{"compound": "CuGa2MgSc4", "space_group": "R-3m", "method": "ML-HSE06", "estimated Eg [eV]": 0.0}
{"compound": "Cs2WSiN4", "space_group": "F-43m", "method": "ML-r2SCAN", "G [GPa]": 57}
{"compound": "HfSiO4(101) covered by Ir(111)", "method": "ML-r2SCAN+rVV10 with HSE06 band edges", "n-SBH [eV]": 4.5}
{"compound": "Rb4Sn7Ge3Te12Pb6", "space_group": "P2", "method": "ML-HSE06", "estimated Eg [eV]": 0.8}
{"compound": "BaNaO4P", "space_group": "P2/m", "method": "ML-r2SCAN", "hole effective mass [mₑ]": 5}
{"compound": "YSbPtS4", "space_group": "P-1", "method": "ML-r2SCAN+rVV10", "incompressibility [GPa]": 40}
{"compound": "CGaZr3", "space_group": "Cmcm", "method": "ML-r2SCAN", "plasma frequency ωp [eV]": 3.7}
{"compound": "Ge3MgO9Ti", "space_group": "C222_1", "method": "ML-HSE06", "estimated Eg [eV]": 4.7}
{"compound": "GaHoO3", "space_group": "Imma", "method": "ML-r2SCAN", "ε(0)": 26}
{"compound": "O5PbSi2", "space_group": "P2_1/c", "system": "(100) face, from the bulk band edges", "method": "ML-r2SCAN", "E_vac − E_VBM [eV]": 5.9}
{"compound": "Ca2YScGa4", "space_group": "Amm2", "system": "neutral Ga vacancy, Ga-rich", "method": "ML-r2SCAN", "formation energy [eV]": 1.9}
{"compound": "Cd4CoIn7Sb16Sn4", "space_group": "I-4", "system": "(112) face", "method": "ML-r2SCAN+rVV10", "surface energy σ [J/m^2]": 0.6}
{"compound": "CoPtSi", "space_group": "Pnma", "system": "(013) face", "method": "ML-RPBE", "OH adsorption energy (RPBE) [eV]": -0.3}
{"compound": "a-TiPYNbOx (Ti:P:Y:Nb = 40:32:22:6)", "method": "ML-r2SCAN+rVV10", "remark": "a learned potential made the glass", "E_form [eV per atom]": -3.2}
{"compound": "CaHfO6Sc2", "space_group": "R3", "method": "ML-r2SCAN", "ε(0)": 17}
{"compound": "RhSe3Y4", "space_group": "I4/mmm", "method": "ML-r2SCAN", "G [GPa]": 39}